A fitted model's guesses for materials that may not exist.

Zr2Zn2Ni2Ir in Pmma by ML-r²SCAN => phonon-limited resistivity at 300 K 40.5 μΩ cm
CsCaMnCoC11 in Cmc21 by ML-PBEsol => phonon-limited resistivity at 300 K 49 μΩ cm
IrNi in P4/mmm by ML-PBEsol => phonon-limited resistivity at 300 K 9.9 μΩ cm
Sc2RuCd2 in I4/mmm by ML-r²SCAN => phonon-limited resistivity at 300 K 11.8 μΩ cm
Sc2Nb3Si4 in Pnma by ML-PBEsol => phonon-limited resistivity at 300 K 80 μΩ cm
YRu2IrC in P4/mmm by ML-r²SCAN => phonon-limited resistivity at 300 K 13.7 μΩ cm
NbTiN2 in P4/mmm by ML-PBEsol => phonon-limited resistivity at 300 K 17.2 μΩ cm
V4InPdN2 in P-6m2 by ML-r²SCAN => phonon-limited resistivity at 300 K 51 μΩ cm
SrGaGe3 in P4/nbm by ML-r²SCAN => phonon-limited resistivity at 300 K 29.2 μΩ cm
V2ZnC in P63/mmc by ML-r²SCAN => phonon-limited resistivity at 300 K 53 μΩ cm
BaIrGa6 in P4/mmm by ML-PBEsol => phonon-limited resistivity at 300 K 23.1 μΩ cm
Sc6In2C in Fm-3m by ML-r²SCAN => phonon-limited resistivity at 300 K 63 μΩ cm
Ti3Nb2AlMo4 in P1 by ML-r²SCAN => phonon-limited resistivity at 300 K 64 μΩ cm
IrPt3Sn4 in P2/m by ML-PBEsol => phonon-limited resistivity at 300 K 10.5 μΩ cm
LaZn12 in I4/mmm by ML-r²SCAN => phonon-limited resistivity at 300 K 12.2 μΩ cm
Ni3Zn2Al2 in R3m by ML-r²SCAN => phonon-limited resistivity at 300 K 7.9 μΩ cm
ZrSnTe2 in R-3m by ML-r²SCAN => phonon-limited resistivity at 300 K 61 μΩ cm
ErCoSi2 in Cmcm by ML-PBEsol + spin-orbit coupling => phonon-limited resistivity at 300 K 23.6 μΩ cm
YB4 in P4/mbm by ML-r²SCAN => phonon-limited resistivity at 300 K 17.4 μΩ cm
Zr3Cr3Si4B2 in Cm by ML-PBEsol => phonon-limited resistivity at 300 K 83 μΩ cm
HfTa3CoSn4 in C2/m by ML-r²SCAN => phonon-limited resistivity at 300 K 80 μΩ cm
Ni8Al in I4/mmm by ML-PBEsol => phonon-limited resistivity at 300 K 3.77 μΩ cm
Ca4Pd2Pt in R-3m by ML-r²SCAN => phonon-limited resistivity at 300 K 15.1 μΩ cm
Be3N in P-1 by ML-PBEsol => phonon-limited resistivity at 300 K 14.4 μΩ cm